Surrogate-model predictions for possibly hypothetical materials (not first-principles results)

Task: estimate the ML-r²SCAN+rVV10 result for CsAu3S2 (P-3m1, No. 164).
Answer: maximum phonon gap 154 cm⁻¹

Task: estimate the ML-r²SCAN+rVV10 result for Mg6GeSb6 (F-43m).
Answer: maximum phonon gap 29 cm⁻¹